Machine-learning estimates, not calculations

formula, symmetry, system, method, remark, result
wurtzite ZnO, P63mc, Na on Zn's site next to Ni on Zn's site, ML-estimated HSE06, -, binding energy evaluated at the conduction band's bottom 0.09 eV
β-Ga2O3, -, substitutional Sb on the Ga sublattice paired with interstitial H, ML-HSE06, shallow levels aren't counted, +3/+1 charge-state transition energy above the VBM 2.89 eV
monoclinic ZrO2, -, Lu on Zr's site next to W on Zr's site, estimated HSE06, -, binding energy associated with Lu_Zr(-1) + W_Zr(+1) → Lu_Zr–W_Zr(0) 0.33 eV
diamond cubic Si, -, complex of a C_i interstitial and a Li atom at an interstitial site, estimated HSE06, -, reaction energy gain for C_i(-1) + Li_i(+1) + e⁻ → C_i–Li_i(-1) 1.3 eV
4H-SiC, -, substitutional vanadium on the Si site neighboring substitutional Pt on the C site, surrogate HSE06, -, binding energy (positive if they attract) (between neutral defects) 1.59 eV
rock-salt MgO, -, complex of substitutional lithium on the magnesium sublattice and yttrium at a magnesium site, ML-predicted HSE06, -, complex binding energy with E_F at the conduction band's bottom 0.47 eV
"Hf0.5Zr0.5O2 in hafnia's polar orthorhombic form, with Hf and Zr in alternate (001) planes", -, single C atom replacing O immediately neighbouring one Ti atom in place of a host Zr atom, ML-predicted HSE06, shallow levels aren't counted, transition level above valence band (+2/-2) 3.27 eV
monoclinic HfO2, -, Lu occupying one Hf site in the first coordination shell of Li at a site normally held by Hf, surrogate HSE06, -, binding energy (positive if they attract) (Fermi level at the host's own trapped hole's level) 0.83 eV
alpha-Al2O3, R-3c, complex of S at an O site and the O vacancy, ML-HSE06, shallow levels aren't counted, charge transition level (-1/-2) below the conduction band minimum 0.43 eV
zinc-blende ZnTe, -, interstitial Mo [+2], ML-predicted r2SCAN, -, migration barrier 0.76 eV
zinc-blende GaAs, F-43m, Hf on Ga's site next to interstitial N, ML-estimated HSE06, -, binding energy at E_F = the valence band's top 0.15 eV
zinc-blende InP, -, Ca_In-Li_i complex, ML-HSE06, -, "binding energy, neutral complex from neutral partners 1.77 eV"
hexagonal La2O3, -, C_La-Sr_La pair, surrogate HSE06, -, fixed-charge binding energy (q = +3) 0.91 eV
diamond-cubic Ge, -, nearest-neighbour pair of Al substituting for Ge and the Zn_Ge substitutional defect, estimated HSE06, shallow levels aren't counted, transition level above valence band (-1/-2) 0.28 eV
wurtzite BeO, -, complex of As replacing an O atom and a V_O vacancy, ML-predicted HSE06, shallow levels aren't counted, transition level for +4/+3 relative to the VBM 0.37 eV
wurtzite AlN, -, substitutional Zr on the Al site paired with one Cl atom in an interstitial position at nearest-neighbour distance, ML-predicted HSE06, -, "energy lowering upon pairing, Zr_Al(-1) + Cl_i(-1) → Zr_Al–Cl_i(-2) 0.82 eV"
h-BN, P63/mmc, substitutional P on the N sublattice next to a Na atom at an interstitial site, ML-HSE06, shallow levels aren't counted, transition level above valence band (+1/-1) 4.02 eV
zinc-blende GaP, F-43m, In on Ga's site next to interstitial H, ML-estimated HSE06, shallow levels aren't counted, energy of the +1/-1 transition above the valence band top 1.29 eV
cuprite (Cu2O), -, nearest-neighbour pair of substitutional In on the Cu site and a vacant Cu site, surrogate HSE06, -, neutral binding energy 1.76 eV
anatase TiO2, -, Be in place of one Ti atom next to a Nb_Ti substitution, ML-predicted HSE06, -, binding energy (positive if they attract) (Fermi level at mid-gap) 0.32 eV
rhombohedral LaAlO3, R-3c, nearest-neighbor pair of Ga on the La site and As replacing a La atom, ML-HSE06, -, pair binding energy (As_La(0) + Ga_La(0) → As_La–Ga_La(0)) 0.47 eV
GeO2, -, "Te_O bound to a nearest-neighbour O vacancy, q = 0, α-quartz", ML-estimated HSE06, -, migration barrier 3.86 eV
"SiGe, ordered as zinc blende (the real alloy is random)", -, Sb_Si substitution beside Mg in place of one Si atom, ML-predicted HSE06, shallow levels aren't counted, transition level below conduction band (0/-1) 0.99 eV
tungstenite (WS2), P63/mmc, single Ti atom replacing W immediately neighbouring a vacancy left by a missing W atom, ML-predicted HSE06, -, binding energy in the neutral charge state 0.81 eV
tetragonal SrTiO3, -, F on O's site next to Ge on Sr's site, surrogate HSE06, -, binding energy for E_F pinned at mid-gap 0.08 eV
bulk 2H-WSe2, -, complex of Ta substituting for W and Ga at a site normally held by W at nearest-neighbour separation, ML-estimated HSE06, shallow levels aren't counted, (-2/-3) level measured from the valence band maximum 1.01 eV
quartz (SiO2), P3221, Ca at a site normally held by Si and C at a site normally held by O side by side, ML-estimated HSE06, shallow levels aren't counted, depth of the -3/-4 level below the CBM 0.83 eV
Si2N2O, Cmc21, "interstitial Pt, q = +1, orthorhombic", surrogate HSE06, -, long-range migration barrier 0.63 eV
CaF2, Fm-3m, B substituting for Ca next to In in place of one Ca atom, surrogate HSE06, shallow levels aren't counted, transition level above valence band (0/-2) 8.1 eV
rutile SnO2, P42/mnm, single La atom replacing Sn with Ca on the Sn sublattice as its nearest neighbour, ML-predicted HSE06, -, binding energy at E_F = the valence band's top 1.23 eV
bixbyite In2O3, Ia-3, Na_i defect and Zr substituting for In on neighbouring sites, ML-HSE06, -, fixed-charge binding energy for Zr_In(+1) + Na_i(+1) → Zr_In–Na_i(+2) -0.33 eV
2H-MoS2, P63/mmc, As on the S site paired with a Ti_Mo substitution, ML-estimated HSE06, -, defect-pair binding energy for As_S(-1) + Ti_Mo(-1) → As_S–Ti_Mo(-2) -0.27 eV